Machine-learning estimates, not calculations

Q: What does ML-predicted r²SCAN+rVV10 give for a film of ScPt₃ (111) on NbGa₃ (112)?
A: The interface separation energy is 3.77 J/m2.

Task: estimate the ML-predicted r²SCAN+rVV10 result for a film of Y₅Si₃ (101̄0) on SrAgP (101̄0) (remark: this method failed a lab check: work of separation).
Answer: interface separation energy 1.67 J/m2